Surrogate-model predictions for real and hypothetical materials (not simulated directly):

ML-r²SCAN run on Mn₄Al₂Ga₅Ge₄Ru₇ (space group #139) finished: lowest bulk plasmon energy = 19.6 eV
ML-r2SCAN+U run on Cs₂Mn₂S₃ (space group #14) finished: average elastic wave velocity v_m = 2.07 km s⁻¹
ML-r²SCAN run on YRuSi₃ (space group #107) finished: interband ε_2 at 1 eV = 26.7
ML-r2SCAN+rVV10 run on Sr₂MgGeV (space group #11) finished: interband ε_2 at 2 eV = 14.0
ML-r²SCAN run on LaYOF₄ (space group #57) finished: electron–LO-phonon coupling constant α_e = 14.6
ML-r²SCAN run on Sr3LaRhO6 (space group R-3c) finished: hole effective mass along [001] = 3.1 m0
ML-r²SCAN run on Ta₁₄VPd₅Pb₃ (space group #38) finished: interband ε_2 at 1.5 eV = 33.6
ML-r2SCAN with HSE06's shift run on amorphous (ZrO₂)₀.₈₇(Ta₂O₅)₀.₁₀₇(Lu₂O₃)₀.₀₂₃ (remark: a learned potential made the glass; this method failed a lab check) finished: refractive index at 633 nm = 2.184
ML-r2SCAN+rVV10 run on Sr5Ga10Te8Se12 (space group Cccm) finished: hole DOS mass m_dh = 1.70 m0
ML-r²SCAN run on AuCu₄Al (space group #65) finished: figure of merit ρλ along the optimal transport axis = 8.0 ×10⁻¹⁶ Ω m²
ML-r²SCAN run on Mg₃Y₂Se₂ (space group #160) finished: DOS at the Fermi level = 0.366 per eV per atom
ML-r²SCAN run on Sc₈MnCo₃Cu₅ (space group #71) finished: lateral contraction ratio ν = 0.291